Surrogate-model predictions

| formula | space group | case | theory | remark | result |
|---|---|---|---|---|---|
| α-quartz SiO$_2$ | - | Fe$_\text{i}$ migration, triply positive | ML-estimated r²SCAN | - | migration barrier 0.24 eV |
| La2O3 | P-3m1 | Ta migration by the interstitial mechanism, hexagonal, charge 0 | ML-predicted r²SCAN | - | migration barrier 1.27 eV |
| α-Al2O3 | R-3c | Ga on Al's site next to Sb on Al's site | ML-HSE | - | E$_b$ (p-type limit, E$_F$ = E$_v$, positive if bound) -0.1 eV |
| h-BN | - | Na$_\text{B}$–C$_\text{i}$ complex | surrogate HSE | shallow levels aren't counted | ε(-/0) − E$_v$ 2.55 eV |
| wurtzite AlN | - | Sr$_\text{Al}$–Cr$_\text{i}$ complex | ML-HSE | - | E$_b$ ((Sr$_\text{Al}$-Cr$_\text{i}$)[0] from Sr$_\text{Al}$[-] + Cr$_\text{i}$[+], positive if bound) 0.99 eV |
| zinc-blende AlAs | - | O$_\text{i}$ migration, doubly negative | ML-predicted HSE | - | migration barrier 1.92 eV |
| β-Ga2O3 | C2/m | Mo on Ga's site next to N on O's site | ML-predicted HSE | - | E$_b$ (neutral defects, positive if bound) 1.5 eV |
| wurtzite GaN | P63mc | Si on Ga's site next to a vacancy of N | ML-HSE | shallow levels aren't counted | ε(2+/4+) − E$_v$ 0.1 eV |
| Ga1 In1 O4 Zn1 | P2/m | Al$_\text{Ga}$–Nb$_\text{Zn}$ complex, an ordered alloy | ML-estimated HSE | - | E$_b$ ((Al$_\text{Ga}$-Nb$_\text{Zn}$)[+] from Al$_\text{Ga}$[0] + Nb$_\text{Zn}$[+], positive if bound) 0.04 eV |
| Mg1 O1 | Fm-3m | S$_\text{O}$–Cu$_\text{i}$ complex | ML-estimated HSE | - | E$_b$ (neutral defects, positive if bound) 0.58 eV |
| alpha-quartz GeO2 | P3121 | La on Ge's site next to N on O's site | ML-estimated HSE | shallow levels aren't counted | ε(0/+) − E$_v$ 2.31 eV |
| molybdenite (MoS$_2$) | P6$_3$/mmc | Al$_\text{Mo}$–Si$_\text{Mo}$ complex | ML-HSE | - | E$_b$ ((Al$_\text{Mo}$-Si$_\text{Mo}$)[3-] from Al$_\text{Mo}$[2-] + Si$_\text{Mo}$[-], positive if bound) -0.08 eV |
| bulk 2H-WSe$_2$ | - | interstitial vanadium diffusion, triply positive | estimated HSE | - | migration barrier 1.35 eV |
| 3C-SiC | F-43m | Fe$_\text{i}$–Si$_\text{i}$ complex | surrogate HSE | - | E$_b$ (n-type limit, E$_F$ = E$_c$, positive if bound) 1.48 eV |
| baddeleyite-type HfO$_2$ | - | C$_\text{Hf}$–Ta$_\text{Hf}$ complex | surrogate HSE | shallow levels aren't counted | ε(4-/3-) − E$_v$ 5.14 eV |
| cubic BAs | F-43m | In$_\text{B}$–Cu$_\text{i}$ complex | ML-predicted HSE | shallow levels aren't counted | ε(-/+) − E$_v$ 1.71 eV |
| C | Fd-3m | Ru on C's site next to Sn on C's site | estimated HSE | - | E$_b$ (n-type limit, E$_F$ = E$_c$, positive if bound) 0.55 eV |
| monoclinic ZrO$_2$ | - | Mo$_\text{Zr}$–Sc$_\text{Zr}$ complex | ML-predicted HSE | shallow levels aren't counted | ε(2-/-) − E$_v$ 4.7 eV |
| cuprite (Cu$_2$O) | - | Na$_\text{Cu}$–S$_\text{O}$ complex | ML-HSE | shallow levels aren't counted | ε(0/+) − E$_v$ 0.32 eV |
| Ni | Fm-3m | B migration by the vacancy mechanism, fcc, on Ni's site, paired with a vacancy of Ni | ML-r²SCAN | - | migration barrier 1.16 eV |
| diamond cubic Si | - | Mn$_\text{i}$–O$_\text{i}$ complex | ML-estimated HSE | - | E$_b$ ((Mn$_\text{i}$-O$_\text{i}$)[+] from Mn$_\text{i}$[+] + O$_\text{i}$[0], positive if bound) 0.83 eV |
| hafnon (HfSiO$_4$) | - | Ta$_\text{Hf}$–Y$_\text{Si}$ complex | ML-HSE | shallow levels aren't counted | ε(2-/-) − E$_v$ 6.13 eV |
| diamond-cubic Ge | Fd-3m | Y on Ge's site next to interstitial Co | ML-HSE | - | E$_b$ (E$_F$ = E$_v$ + E$_g$/2, positive if bound) 0.53 eV |
| anatase (TiO$_2$) | - | Si$_\text{O}$–C$_\text{i}$ complex | surrogate HSE | - | E$_b$ ((Si$_\text{O}$-C$_\text{i}$)[0] from Si$_\text{O}$[2-] + C$_\text{i}$[2+], positive if bound) 1.8 eV |